# Machine-learning estimates for known or invented materials (not first-principles results)

Ca2MnTiO5 (Ima2) by ML-r2SCAN+U and HSE06 → unsigned hydrostatic piezo coefficient dh 6.92 pC/N
BaRuCuO2(AlO3) (P4bm) by ML-r2SCAN and HSE06 → unsigned hydrostatic piezo coefficient dh 13.64 pC/N
rhombohedral yttrium copper indium sulfide YCuIn4S8 (R3m, No. 160) by ML-r2SCAN meta-GGA → unsigned hydrostatic piezo coefficient dh 0.75 pC/N
tetragonal Li2AlO(SeO4)2 (I4cm, No. 108) by ML-r2SCAN+U and HSE06 → unsigned hydrostatic piezo coefficient dh 1.89 pC/N
tetragonal magnesium strontium mercury sulfide MgSrHg2S4 (I-42m, No. 121) by ML-r2SCAN meta-GGA → unsigned hydrostatic piezo coefficient dh 0.03 pC/N
monoclinic Cd3SnGe2P6 (P2_1, No. 4) by ML-r2SCAN meta-GGA → unsigned hydrostatic piezo coefficient dh 0.34 pC/N
monoclinic Ba2(SO3)(SO4) (Cm, No. 8) by ML-r2SCAN meta-GGA → unsigned hydrostatic piezo coefficient dh 4.25 pC/N
Ag4HfTe4 (I-42m) by ML-r2SCAN+rVV10 and r2SCAN → unsigned hydrostatic piezo coefficient dh 0.00 pC/N
tetragonal mercury beryllium sulfide HgBeS2 (P-4m2, No. 115) by ML-r2SCAN+rVV10 and r2SCAN → unsigned hydrostatic piezo coefficient dh 0.00 pC/N
triclinic ordered Hf0.25Ti0.75O2 (P1, No. 1) by ML-r2SCAN meta-GGA → unsigned hydrostatic piezo coefficient dh 9.04 pC/N
monoclinic strontium yttrium fluoride Sr2YF7 (Cm, No. 8) by ML-r2SCAN meta-GGA → unsigned hydrostatic piezo coefficient dh 3.02 pC/N
CaHg2Te3 (Imm2) by ML-r2SCAN+rVV10 and r2SCAN → unsigned hydrostatic piezo coefficient dh 0.90 pC/N